ML-r2SCAN meta-GGA predicts that a-La$_{18}$Nb$_{14.3}$Hf$_{1.7}$O$_{66}$ (remark: a learned potential made the glass) has a dielectric constant κ (static) of 23.
an ML model of a dielectric-dependent hybrid + spin-orbit coupling gives the Pb$_{0.5}$Sr$_{0.5}$SnO$_3$/SrHfO$_3$ heterojunction, pseudomorphic on SrTiO$_3$(001) (remark: this method failed a lab check) a conduction band offset ΔE$_c$ (positive if lower in the first layer) of 1.9 eV.